At the ML-r2SCAN+rVV10 level, the (10-1) monoclinic C15H16N2O5 surface (space group P21, #4) shows an ionization potential (IP) of 5.4 eV.
According to ML-r²SCAN, the (051) orthorhombic LiAl3PSb5 surface (space group C2221, #20) has a surface energy of 0.5 J m⁻².
At the ML-r²SCAN level, rhombohedral NaAgCl2 (space group R-3m, #166) shows an ε_elec from r2SCAN of 3.1.
At the ML-r2SCAN+rVV10 level, Pnnm Zr2Se(010) on P-3m1 CaZn2P2(0001) (remark: this method failed a lab check) shows a work of separation W_sep of 2.0 J m⁻².
According to ML-r2SCAN+rVV10, (Al0.9Y0.1)2O3 glass (remark: a learned potential made the glass) has a mass density ρm of 3.4 g/cc.
At the ML-r²SCAN level, the (10-10) hexagonal Cs6MnSe4 surface (space group P63mc, #186) shows an ionization potential (IP) of 2.1 eV.
According to ML-r2SCAN+rVV10, Cd(0001)/Si-terminated Mo3Si(110) (A15 structure) (remark: this method failed a lab check) has a work of separation W_sep of 1.6 J m⁻².
According to ML-r²SCAN, the (103) surface of Zr2FeGaN (space group P4/mmm) has a vacuum work function of 3.6 eV.
According to ML-HSE, the V_F defect in monoclinic Ba7NbSi4O17F (space group Pc, #7) (remark: further charges may be stable) has a (1+/0) defect level above the top of the valence band of 4.3 eV.
According to ML-r²SCAN, Li3GeBO5 (space group P21/c) (at 300 K) has an isotope-pure lattice thermal conductivity (LTC) of 9 W/m-K.
According to ML-r2SCAN+rVV10, the (21-30) hexagonal K2La3Np2Se3F11 surface (space group P63/mmc, #194) has a surface energy of 0.7 J m⁻².
At the ML-r2SCAN+rVV10 level, Si17.5Ti10Al8.2O57.8N6.4 glass (remark: a learned potential made the glass) shows a tensile modulus of 98 GPa.